Estimated by a model fitted to DFT

cubic Na2S(111) covered by B2 ErMg(111) was studied in ML-estimated r2SCAN+rVV10 (remark: this method failed a lab check: work of separation), where its work of interfacial separation equals 0.71 J/m2.
Within ML-estimated r2SCAN+rVV10, the Pb(001)/baddeleyite-type ZrO2(001) interface (remark: this method failed a lab check: a work of adhesion's change between two substrates) is found to have a work of separation (WoS) of 0.47 J/m2.
Pm-3m NbIr3(100) on P21/m ZrSe3(001) was studied in ML-estimated r2SCAN+rVV10 (remark: this method failed a lab check: work of separation), where its work of interfacial separation equals 2.33 J/m2.
C2/m Zn2V2O7(021) on I-42m Ag2BaGeS4(110) was studied in ML-estimated r2SCAN+rVV10, where its work of interfacial separation equals 0.83 J/m2.
Within ML-estimated r2SCAN+rVV10, cubic V3Ge(110) covered by orthorhombic Ru5Si3(010) is found to have a work of interfacial separation of 6.23 J/m2.
Within ML-estimated r2SCAN+rVV10, Pnma IrGe(011) on I4/mmm TiAl3(001) is found to have a work of interfacial separation of 3.22 J/m2.
Within ML-estimated r2SCAN+rVV10, cubic FeNi3(111) covered by cubic YPt3(111) is found to have a work of interfacial separation of 3.58 J/m2.
MAX-phase Ti2AlN(0001) covered by hexagonal SrAg5(0001) was studied in ML-estimated r2SCAN+rVV10, where its work of interfacial separation equals 3.12 J/m2.
tetragonal BaMoO4(112) covered by C15 LuIr2(110) was studied in ML-estimated r2SCAN+rVV10 (remark: this method failed a lab check: work of separation), where its work of interfacial separation equals 1.3 J/m2.
tetragonal SrHBr(001) covered by orthorhombic Rh2S3(100) was studied in ML-estimated r2SCAN+rVV10, where its work of interfacial separation equals 0.63 J/m2.
Within ML-estimated r2SCAN+rVV10, fcc Ag(110) covered by hexagonal ZrB2(10-11) is found to have a work of interfacial separation of 2.2 J/m2.
Within ML-estimated r2SCAN+rVV10, hexagonal NbN(10-10) covered by monoclinic MoO2(100) is found to have a work of interfacial separation of 1.71 J/m2.
cubic CdSe(100) covered by NaTl-type LiGa(100) was studied in ML-estimated r2SCAN+rVV10 (remark: this method failed a lab check: work of separation), where its work of interfacial separation equals 1.36 J/m2.
cubic KCl(100) covered by marcasite-type OsSb2(010) was studied in ML-estimated r2SCAN+rVV10, where its work of interfacial separation equals 0.24 J/m2.
Within ML-estimated r2SCAN+rVV10, the Ir(111)/V-terminated V3Si(111) interface (remark: this method has passed no lab check, and failed one on pairs that react) is found to have a work of separation (WoS) of 5.44 J/m2.
Within ML-estimated r2SCAN+rVV10, Fm-3m Na2S(111) on Fm-3m K2S(111) is found to have a work of interfacial separation of 0.28 J/m2.
Within ML-estimated r2SCAN+rVV10, cubic HoTe(100) covered by CsCl-type TbZn(111) is found to have a work of interfacial separation of 1.62 J/m2.
Within ML-estimated r2SCAN+rVV10, tetragonal TiSb2(110) covered by tetragonal CoPt(001) is found to have a work of interfacial separation of 3.59 J/m2.
Within ML-estimated r2SCAN+rVV10, P-3m1 PtTe2(0001) on P63/mmc K3Sb(0001) (remark: this method failed a lab check: work of separation) is found to have a work of interfacial separation of 0.45 J/m2.
Within ML-estimated r2SCAN+rVV10, cubic LuS(100) covered by β-Ta2N(0001) is found to have a work of interfacial separation of 2.83 J/m2.
Within ML-estimated r2SCAN+rVV10, cubic Na2S(110) covered by monoclinic Pt3Si(10-1) (remark: this method failed a lab check: work of separation) is found to have a work of interfacial separation of 1.37 J/m2.
Within ML-estimated r2SCAN+rVV10, the Rh(111)/TiB(210) interface (remark: this method has passed no lab check, and failed one on pairs that react) is found to have a work of separation (WoS) of 5.39 J/m2.
Within ML-estimated r2SCAN+rVV10, ferroelectric orthorhombic HfO2(110) covered by monoclinic Cu2SiS3(010) is found to have a work of interfacial separation of 1.8 J/m2.
orthorhombic CsCuO(110) covered by wurtz-stannite Cu2CdSiS4(010) was studied in ML-estimated r2SCAN+rVV10, where its work of interfacial separation equals 0.33 J/m2.
the Ce(001)/CaMoO4(001) interface was studied in ML-estimated r2SCAN+rVV10 (remark: this method failed a lab check: a work of adhesion's change between two substrates), where its work of separation (WoS) equals 2.15 J/m2.
Within ML-estimated r2SCAN+rVV10, half-Heusler YPtSb(100) covered by cubic SiC2N4(100) is found to have a work of interfacial separation of 1.86 J/m2.
P4/mmm CuAu(101) on P42/mnm MgF2(100) was studied in ML-estimated r2SCAN+rVV10 (remark: this method failed a lab check: work of separation), where its work of interfacial separation equals 0.6 J/m2.
Within ML-estimated r2SCAN+rVV10, CsCl-type TbZn(100) covered by rhombohedral MoB2(10-14) is found to have a work of interfacial separation of 3.34 J/m2.
Within ML-estimated r2SCAN+rVV10, the Al(111)/LiTaO3(11−20) interface (remark: this method failed a lab check: a work of adhesion's change between two substrates) is found to have a work of separation (WoS) of 1.39 J/m2.
Within ML-estimated r2SCAN+rVV10, pyrite-type RuTe2(110) covered by cubic YIr2(110) (remark: this method failed a lab check: work of separation) is found to have a work of interfacial separation of 2.75 J/m2.
Within ML-estimated r2SCAN+rVV10, orthorhombic Na2PtO2(001) covered by tetragonal ZnSiAs2(110) is found to have a work of interfacial separation of 0.4 J/m2.
Within ML-estimated r2SCAN+rVV10, orthorhombic Sr3P4(100) covered by tetragonal BaNb4O6(001) (remark: this method failed a lab check: work of separation) is found to have a work of interfacial separation of 0.73 J/m2.